Predictions of a model fitted to DFT for possibly hypothetical materials

## Na solute in Ir at 650 K
ML-r2SCAN results
free energy of segregation to grain boundaries: -0.9 eV

## Y-Pd-W-Au compound Y$_{3}$Pd$_{9}$W$_{4}$Au$_{6}$ (P3m1)
ML-r2SCAN results
formation energy: -0.4 eV per atom